Estimated by a model fitted to DFT

crystal  symmetry  case  theory  migration barrier [eV]
zinc-blende ZnSe  -  V_{Zn}-mediated Nb_{Zn} diffusion, +1 charge state  ML-estimated r2SCAN  1.73
wurtzite ZnO  -  V_{O}-mediated Br_{O} diffusion, +1 charge state  surrogate HSE06  2.8
bixbyite Y2O3  -  S_{i} diffusion, -2 charge state  ML-estimated HSE06  1.72
tetragonal ZrO2  -  As_{i} diffusion, +5 charge state  ML-estimated r2SCAN  2.71
rutile TiO2  -  Mn_{i} diffusion, neutral  ML-predicted HSE06  0.81
SiC  F-43m  Mo migration by the interstitial mechanism, 3C, charge +3  ML-estimated r2SCAN  2.66
rhombohedral LiTaO3  -  Pd_{i} diffusion, +1 charge state  ML-estimated HSE06  1.36
WSe2  P63/mmc  Cu migration by the interstitial mechanism, bulk 2H, charge +2  ML-predicted r2SCAN  0.73
rock-salt MgO  -  Cu_{i} diffusion, -1 charge state  ML-predicted r2SCAN  0.76
SnO2  P42/mnm  W migration by the interstitial mechanism, rutile, charge +2  estimated r2SCAN  1.41
Cu2O  Pn-3m  P migration by the interstitial mechanism, cuprite, charge -1  ML-estimated HSE06  0.68
YOF  R-3m  Cr migration by the interstitial mechanism, rhombohedral, charge +3  ML-estimated r2SCAN  2.25